Estimated by a model fitted to DFT

ML-r2SCAN+rVV10 predicts that a Pm-3m ScAl3(110)/Im-3m W(110) junction has a work of separation of 3.63 J/m2. ML-r2SCAN+rVV10 predicts that a Cmcm ZrSi(010)/Pm-3n Nb3Au(100) junction has a work of separation of 4.06 J/m2. ML-r2SCAN+rVV10 gives I-42d CuGaSe2(101) on P21/m Zn3Mo2O9(001) a work of separation of 0.6 J/m2. ML-r2SCAN+rVV10 gives a Pnma PtSi(101)/I4_1/a BaMoO4(101) junction (remark: this method failed a lab check: work of separation) a work of separation of 0.64 J/m2. ML-r2SCAN+rVV10 gives a P6_3/mmc Ti2AlN(0001)/Pm-3m CoAl(110) junction a work of separation of 4.79 J/m2. ML-r2SCAN+rVV10 predicts that a P6_3/mmc BN(0001)/R-3m KLaS2(0001) junction has a work of separation of 0.21 J/m2. ML-r2SCAN+rVV10 gives an I4/mmm Ca4As2O(101)/P4/mmm K2PdCl4(100) junction a work of separation of 0.72 J/m2. ML-r2SCAN+rVV10 gives a P6_3mc CdS(0001)B/P6_3/mmc BN(0001) junction a work of separation of 0.31 J/m2. ML-r2SCAN+rVV10 gives a P4/mbm Ta3B2(100)/I4_1/amd ScVO4(110) junction (remark: this method failed a lab check: work of separation) a work of separation of 2.11 J/m2. ML-r2SCAN+rVV10 predicts that an I-4 Ni3P(110)/Pnma TiB(001) junction has a work of separation of 4.4 J/m2. ML-r2SCAN+rVV10 predicts that Im-3m Ta(110) on P63/mmc Ho(0001) has a work of separation of 3.41 J/m2. ML-r2SCAN+rVV10 gives Fe(110) in contact with ZnF2(100) (rutile type) (remark: this method has passed no lab check, and failed one on pairs that react) a work of separation of 1.31 J/m2. ML-r2SCAN+rVV10 gives a Fd-3m C(110)/Pnma GdAlO3(100) junction a work of separation of 1.81 J/m2. ML-r2SCAN+rVV10 predicts that an I4/mcm Mo5Si3(100)/Pm-3m Ni3Ge(100) junction has a work of separation of 5.45 J/m2. ML-r2SCAN+rVV10 gives a Pm-3n V3Sb(111)/Pnma SrZnO2(001) junction (remark: this method failed a lab check: work of separation) a work of separation of 2.55 J/m2. ML-r2SCAN+rVV10 gives a Fm-3m Au(100)/Cmce Ga(111) junction a work of separation of 2.27 J/m2. ML-r2SCAN+rVV10 gives Fd-3m TiW(111) [bcc (111)] on Pnma MoO3(100) (remark: this method failed a lab check: work of separation) a work of separation of 4.68 J/m2. ML-r2SCAN+rVV10 gives an I4/mmm VNi3(001)/P6_3/m Nb3S4(11-20) junction a work of separation of 2.22 J/m2. ML-r2SCAN+rVV10 predicts that P6/mmm NbB2(0001) on Ibam SiS2(100) (remark: this method failed a lab check: work of separation) has a work of separation of 2.19 J/m2. ML-r2SCAN+rVV10 gives Pm-3m TbZn(100) on Fm-3m CsF(100) (remark: this method failed a lab check: work of separation) a work of separation of 0.59 J/m2. ML-r2SCAN+rVV10 gives a Pc Ag2ZnSiO4(010)/Cm InGa3N4(010) [wurtzite (11-20)] junction a work of separation of 1.33 J/m2. ML-r2SCAN+rVV10 gives a Pnnm Bi2O2S(110)/P2_1/c SrNb2O6(011) junction a work of separation of 0.76 J/m2. ML-r2SCAN+rVV10 predicts that a P6_3/mmc V2GaC(10-10)/C2/m Ga2O3(100) junction (remark: this method failed a lab check: work of separation) has a work of separation of 0.84 J/m2. ML-r2SCAN+rVV10 predicts that a Pm-3m TmMg(100)/I4_1/amd Sn(100) junction has a work of separation of 2.46 J/m2. ML-r2SCAN+rVV10 gives Fm-3m Rh(111) on Pm-3m ScPt3(111) a work of separation of 4.22 J/m2. ML-r2SCAN+rVV10 predicts that Pnnm FeAs2(010) on P312 SrGeTeO6(11-20) has a work of separation of 1.55 J/m2. ML-r2SCAN+rVV10 predicts that a Pm-3m YbHg(110)/P6/mmm LaZn5(11-21) junction has a work of separation of 2.09 J/m2. ML-r2SCAN+rVV10 predicts that Pm-3m ScPt3(100) on Fm-3m NaI(100) (remark: this method failed a lab check: work of separation) has a work of separation of 0.81 J/m2. ML-r2SCAN+rVV10 gives a P2_1/c Co2Al9(001)/P-6m2 MoP(10-10) junction a work of separation of 2.82 J/m2. ML-r2SCAN+rVV10 predicts that Pm-3m LaZn(110) on Fm-3m Ir(111) has a work of separation of 4.03 J/m2. ML-r2SCAN+rVV10 predicts that a Fd-3m TiW(100) [bcc (100)]/R-3m LaCuO2(01-12) junction (remark: this method failed a lab check: work of separation) has a work of separation of 2.14 J/m2. ML-r2SCAN+rVV10 predicts that P4/mmm CoPt(101) on Pnnm PtO2(100) (remark: this method failed a lab check: work of separation) has a work of separation of 3.04 J/m2.